Surrogate-model predictions

ML-r2SCAN+rVV10 predicts that I4/mcm Ir$_3$Si (001) with an I4/mcm Hf$_2$Ge (101) overlayer has a work of interfacial separation of 4.9 J m⁻².

ML-r2SCAN+rVV10 gives R-3c NdAlO3(11-20) on Fd-3m Si(110) a work of interfacial separation of 1.8 J m⁻².

ML-r2SCAN+rVV10 predicts that Pna21 ZnCl2(010) on P42/mnm FeGa3(001) has a work of interfacial separation of 1.1 J m⁻².

ML-r2SCAN+rVV10 predicts that Fd$\bar{3}$m Ge (110) with a R32 Ni$_3$Se$_2$ (10$\bar{1}$1) overlayer (remark: this method failed a lab check: work of separation) has a work of interfacial separation of 1.2 J m⁻².

ML-r2SCAN+rVV10 gives Fm$\bar{3}$m VH$_2$ (110) with a F$\bar{4}$3m NiMnSb (110) overlayer a work of interfacial separation of 2.6 J m⁻².

ML-r2SCAN+rVV10 predicts that Fd$\bar{3}$m MgRh$_2$O$_4$ (100) with a P$\bar{4}$m2 InGaAs$_2$ (001) [zincblende (100)] overlayer has a work of interfacial separation of 2.8 J m⁻².

ML-r2SCAN+rVV10 predicts that P63/mcm Hf5Al3N(10-10) on P-4m2 InGaAs2(112) [zincblende (110)] (remark: this method failed a lab check: work of separation) has a work of interfacial separation of 2.2 J m⁻².

ML-r2SCAN+rVV10 gives P2$_1$/m HfTe$_3$ (001) with an I4$_1$/amd Mo$_2$N (100) overlayer a work of interfacial separation of 1.4 J m⁻².

ML-r2SCAN+rVV10 gives Pmc2$_1$ AlInN$_2$ (010) [wurtzite (10-10)] with a Pbcn Mo$_2$C (010) overlayer (remark: this method failed a lab check: work of separation) a work of interfacial separation of 3.2 J m⁻².

ML-r2SCAN+rVV10 predicts that Im$\bar{3}$m Nb (100) with a Pm$\bar{3}$m LaMg (100) overlayer has a work of interfacial separation of 2.3 J m⁻².

ML-r2SCAN+rVV10 gives Pm$\bar{3}$m SrTiO$_3$ (100) with an I4/mmm Hf$_3$Te$_2$ (001) overlayer (remark: this method failed a lab check: work of separation) a work of interfacial separation of 0.4 J m⁻².

ML-r2SCAN+rVV10 predicts that P6/mmm HfB2(0001) on R-3m KTbS2(0001) (remark: this method failed a lab check: work of separation) has a work of interfacial separation of 0.7 J m⁻².

ML-r2SCAN+rVV10 gives P6/mmm YSi2(10-11) on P21212 Pd7Se4(100) a work of interfacial separation of 2.6 J m⁻².

ML-r2SCAN+rVV10 gives I4/m Zr$_5$Te$_4$ (100) with a Pm$\bar{3}$m TmMg (100) overlayer a work of interfacial separation of 1.6 J m⁻².

ML-r2SCAN+rVV10 gives I4/mmm TiAl$_3$ (101) with an I4/mcm Ta$_5$Si$_3$ (110) overlayer a work of interfacial separation of 4.5 J m⁻².

ML-r2SCAN+rVV10 gives F$\bar{4}$3m AlAs (100) with an I$\bar{4}$2d ZnSiAs$_2$ (100) overlayer a work of interfacial separation of 2.5 J m⁻².

ML-r2SCAN+rVV10 gives Fm$\bar{3}$m Al (111) with an I4/mcm Ir$_3$Si (110) overlayer a work of interfacial separation of 5.5 J m⁻².

ML-r2SCAN+rVV10 predicts that P-6m2 NbN(10-10) on P63/mmc LaSeF(10-14) (remark: this method failed a lab check: work of separation) has a work of interfacial separation of 0.9 J m⁻².

ML-r2SCAN+rVV10 gives I$\bar{4}$2d CuInSe$_2$ (101) with a P4$_2$/mnm GeO$_2$ (100) overlayer a work of interfacial separation of 0.3 J m⁻².

ML-r2SCAN+rVV10 predicts that F$\bar{4}$3m ZnTe (111)A with an I4$_1$/amd Sn (100) overlayer (remark: this method failed a lab check: work of separation) has a work of interfacial separation of 0.5 J m⁻².

ML-r2SCAN+rVV10 predicts that P$\bar{3}$m1 Ag$_2$BaS$_2$ (0001) with a P6$_3$/mmc Re (0001) overlayer (remark: this method failed a lab check: work of separation) has a work of interfacial separation of 1.9 J m⁻².

ML-r2SCAN+rVV10 gives P4/mbm Ta3B2(100) on Fm-3m Ni(100) a work of interfacial separation of 4.8 J m⁻².

ML-r2SCAN+rVV10 predicts that P63/mmc NiAs(10-11) on Pm-3m LuPd(100) has a work of interfacial separation of 3.7 J m⁻².

ML-r2SCAN+rVV10 gives I4/mmm Y2BiO2(103) on Cmcm YGe3(010) a work of interfacial separation of 1.6 J m⁻².

ML-r2SCAN+rVV10 gives Cmcm LaRh(111) on P63/mmc Ti3Al(10-10) a work of interfacial separation of 3 J m⁻².

ML-r2SCAN+rVV10 predicts that P4$_2$/mnm MgF$_2$ (110) with an Immm Sr$_2$PdO$_3$ (001) overlayer has a work of interfacial separation of 0.6 J m⁻².

ML-r2SCAN+rVV10 gives Fm$\bar{3}$m Rh (100) with a Cmcm NiB (111) overlayer a work of interfacial separation of 5 J m⁻².

ML-r2SCAN+rVV10 gives Pm-3m ScAl3(110) on P42/nmc ZrO2(100) (remark: this method failed a lab check: work of separation) a work of interfacial separation of 1.6 J m⁻².

ML-r2SCAN+rVV10 gives P-6m2 WN(10-10) on Fm-3m LiCl(100) (remark: this method failed a lab check: work of separation) a work of interfacial separation of 0.3 J m⁻².

ML-r2SCAN+rVV10 predicts that Pnma SnSe (100) with a P6/mmm NbB$_2$ (10$\bar{1}$1) overlayer (remark: this method failed a lab check: work of separation) has a work of interfacial separation of 0.9 J m⁻².

ML-r2SCAN+rVV10 predicts that Pnma Sn$_2$S$_3$ (001) with an I4$_1$/amd Zr$_9$S$_2$ (101) overlayer (remark: this method failed a lab check: work of separation) has a work of interfacial separation of 3.7 J m⁻².

ML-r2SCAN+rVV10 gives Fm-3m Al(111) on R-3m LaCuO2(01-12) (remark: this method failed a lab check: work of separation) a work of interfacial separation of 1.2 J m⁻².